Q: What does ML-r²SCAN and HSE06 give for La$_{6}$InB$_{2}$O$_{14}$ (No. 1)?
A: The highest thickness coupling coefficient k_t² is 2.92 %.

Q: What does ML-r²SCAN+rVV10 and r²SCAN give for ZnIn$_{4}$P$_{4}$Se (No. 160)?
A: The highest thickness coupling coefficient k_t² is 0.10 %.